- orthorhombic Ca2Au2In intermetallic in Immm, neutral missing In atom, In-rich: ML-DFT-r2SCAN ΔEf 1.50 eV
- orthorhombic thallium zinc oxide Tl2ZnO2 in Ibam: ML-DFT-r2SCAN bulk modulus 27.2 GPa
- monoclinic strontium niobium vanadium oxide SrNb2V2O11 in Cm: ML-DFT-HSE06 electronic part of the relative permittivity (εel) 4.19
- Sb in R-3m, dilute Pd solute: ML-r2SCAN+rVV10 dissolution energy from the elemental solute 0.13 eV
- triclinic Zn2V3Ta4Ca7N17 in P-1: ML-DFT-HSE06 predicted Eg 1.16 eV
- tetragonal Ru4ZnV2Sn intermetallic in P4/mmm, (112) face: an ML model of the study of adsorption in HSE06 (starting from r2SCAN+rVV10's structures) oxygen adsorption energy calculated with the HSE06 hybrid functional -1.18 eV
- rhombohedral Sc2S3 (discandium trisulfide) in R-3c, (10-11) face, from the bulk band edges: ML-DFT-HSE06 ionization potential 6.94 eV